Learned estimates of DFT results (not simulated directly):

With ML-r2SCAN meta-GGA, we obtain for the manganese hafnium sulfide Mn₂Hf₃S₈ [#12] an elastic stiffness C11 of 86 GPa.
With ML-r2SCAN meta-GGA, we obtain for BaPdGa₃ intermetallic [#63] an elastic stiffness C11 of 107 GPa.
With ML-r2SCAN meta-GGA, we obtain for Pt₆Sn₂Cu₆GaAl [#8] an elastic stiffness C11 of 249 GPa.
Calculations on the copper silicide Cu₂Si₇ [#162] with ML-r2SCAN meta-GGA yield an elastic stiffness C11 of 179 GPa.
Calculations on RhCu₃Ga₇Zn₂Mg₂ [#146] with ML-r2SCAN meta-GGA yield an elastic stiffness C11 of 135 GPa.
With ML-r2SCAN meta-GGA, we obtain for WFe₄Ga intermetallic [#216] an elastic stiffness C11 of 280 GPa.
Calculations on manganous chloride [#166] with ML-r²SCAN+U+rVV10 yield an elastic stiffness C11 of 73 GPa.
With ML-r2SCAN meta-GGA, we obtain for the praseodymium magnesium nickel hydride PrMgNi₄H₄ [#31] an elastic stiffness C11 of 187 GPa.
With ML-r²SCAN+rVV10, we obtain for the gold tin sulfide Au₂SnS₃ [#36] an elastic stiffness C11 of 41 GPa.
Calculations on Cu₂GaAl₂ intermetallic [#166] with ML-r2SCAN meta-GGA yield an elastic stiffness C11 of 196 GPa.
Calculations on CuMg2GaTe4 [I-42m] with ML-r²SCAN+rVV10 and r²SCAN yield an elastic stiffness C11 of 60 GPa.
With ML-r2SCAN meta-GGA, we obtain for SrTeON₂ [#1] an elastic stiffness C11 of 78 GPa.